crystal, symmetry, theory, predicted excess of the optical onset over the energy gap [eV]
K2Ga2PdRu2O10, "Imma, no. 74", ML-r2SCAN shifted to the HSE06 gap, 0.117
Na6NbVS4O4, "Imm2, no. 44", ML-r2SCAN+rVV10 shifted to the HSE06 gap, 0.107
Y2Zr2O4NI3, "P21/m, no. 11", ML-r2SCAN shifted to the HSE06 gap, 0.566
Y4Al2O9, "P21/c, no. 14", ML-r2SCAN shifted to the HSE06 gap, 0.174
RbAg5F6, "P42/ncm, no. 138", ML-r2SCAN shifted to the HSE06 gap, 1.182
Mg6N2Te3, "I4/mmm, no. 139", ML-r2SCAN+rVV10 shifted to the HSE06 gap, 0.498
LiCrZrS4, Imma, ML-r2SCAN+rVV10 shifted to the HSE06 gap, 0.179
KZrHgAs3O11, "Cm, no. 8", ML-r2SCAN shifted to the HSE06 gap, 0.586
GeSbAuF8, "P-1, no. 2", ML-r2SCAN+rVV10 shifted to the HSE06 gap, 0.299
AgBiSF2, "Cmcm, no. 63", ML-r2SCAN shifted to the HSE06 gap, 0.554
NbCr4Cd4P3O20, "Pc, no. 7", ML-r2SCAN+U shifted to the HSE06 gap, 0.296
Ba2Na9Mn4Zn6F34, "Cc, no. 9", ML-r2SCAN+U shifted to the HSE06 gap, 1.519
SP5, "P21, no. 4", ML-r2SCAN shifted to the HSE06 gap, 0.204
RbKZnSn, "P21/m, no. 11", ML-r2SCAN shifted to the HSE06 gap, 0.357
Cs2SnTe2O, "P-1, no. 2", ML-r2SCAN+rVV10 shifted to the HSE06 gap, 0.127
GaMo2S4, C2/c, ML-r2SCAN shifted to the HSE06 gap, 0.244
In2FeSiSe3S3, "P3m1, no. 156", ML-r2SCAN+rVV10 shifted to the HSE06 gap, 0.395
SrVN2, Cmce, ML-r2SCAN shifted to the HSE06 gap, 0.095
Na2PdBr4Cl2, I4/mmm, ML-r2SCAN+rVV10 shifted to the HSE06 gap, 0.786
Rb2ScNpSe4, P2, ML-r2SCAN+rVV10 shifted to the HSE06 gap, 0.079
Sr2Nb6OF16, "I4/m, no. 87", ML-r2SCAN shifted to the HSE06 gap, 0.029
TlGa2F6, "C2/m, no. 12", ML-r2SCAN shifted to the HSE06 gap, 0.285
TlK2BSe3, "Pmmn, no. 59", ML-r2SCAN+rVV10 shifted to the HSE06 gap, 0.303
Cs2NbSO3F7, P1, ML-r2SCAN shifted to the HSE06 gap, 0.031